Rough figures, taken from calculations and perturbed at random

Crystal; Space group; Case; Theory; Remark; Result
diamond cubic Si; -; C on Si's site next to C on Si's site; approximate HSE06; -; transition level above valence band (-1/-2) 0.84 eV
HfZrO4; Pc; V_Hf-H_i pair, an ordered alloy; approximate HSE06; "the host may rearrange around v_Hf–H_i(+1); the host may rearrange around v_Hf–H_i(0)"; ε(+1/0) − E_V 1.24 eV